Approximate values: calculated results with some random noise added.

The ΔE_seg (bulk Si → interface) for interstitial Li at the GaP/Si(001) interface (0.84×10¹⁴ atoms/cm²), according to approximate DFT-r2SCAN, is about 0.06 eV.
The value we adopt for the approximate r2SCAN+rVV10 with HSE06 band edges CBM of Bi2Te2Se relative to In2Se3-oct of a vertical Bi2Te2Se/In2Se3-oct heterostructure of monolayers is about 0.02 eV.
For F on O's site next to interstitial H in wurtzite BeO (P63mc), we find the approximate DFT-HSE06 metastable (+/2+) defect level below the bottom of the conduction band to be about 3.91 eV.
Applied to orthorhombic LaYO3(110) on a tetragonal MgSiAs2(100) substrate, approximate r2SCAN+rVV10 with HSE06 band edges gives the CBM of LaYO3 relative to MgSiAs2 as about 1.70 eV.
In the approximate DFT-r2SCAN description of Mn_i migration in diamond-cubic carbon (neutral charge state, unpaired electrons: 1) (remark: If the spin changes on the way, to 3 unpaired electrons, the barrier in r2SCAN could be as low as 1.38 eV; If the spin changes on the way, to 3 unpaired electrons, the barrier in HSE06 could be as low as 0.82 eV), the Em (3D) is 1.7 eV.
Note that the approximate DFT-r2SCAN (0/+) defect level above the top of the valence band for the complex formed by Cl replacing C and vanadium replacing Si in 4H-carborundum is 2.66 eV.
Question: For the As_N-In_Ga complex in gallium(III) nitride, what is the relative energy of the most stable configuration found at 4.54 Å separation (q = 0, closest pair set to zero) in approximate DFT-r2SCAN? Answer: -0.41 eV.
